Estimates, from a fitted model

Columns: ML-estimated lowest direct gap [electron-volts]; ML-estimated highest zone-center phonon frequency [meV]; ML-estimated fundamental band gap [eV]; ML-estimated Youngs modulus [gigapascals]
Zn₆Co₃Sn₉P₁₃ | 0.83, 43.9, 0.69, 110
Si₃NiSe₇ | 1.34, 64.4, 1.41, 41
GaP₀.₉₉Bi₀.₀₁ | 2.35, 46.3, 2.20, 130
AlAs3H3N3Cl6 | 4.89, 237, 4.07, 18
Bi₂Te₁.₂₇S₁.₇₃ | 0.45, 27.0, 0.28, 49
Ge0.97Sn0.03Se | 1.09, 28.1, 1.13, 44
ZnBInSe₄ | 2.45, 76.0, 2.39, 63
Ti0.048La0.912FeO3 | 2.33, 82.2, 2.19, 200
Si₀.₈₆Ga₀.₁₄S | 2.69, 75.3, 2.28, 51
LuAlHgO₄ | 3.53, 96.0, 3.51, 150
Sc0.8Fe1.2HfO5 (Cmcm) | 2.78, 97.6, 2.19, 190
Zn₃Rb₂Si₂S₈ | 4.39, 72.3, 3.94, 41
KSrSmTe₃ | 2.20, 19.4, 2.27, 40
MgP₂O₄ | 6.45, 136, 6.08, 80
Ba2.95Sr0.05Y4O9 (R-3m) | 5.20, 81.5, 5.25, 150
Sr₂BiSbO₆ (#148) | 3.80, 86.4, 2.79, 140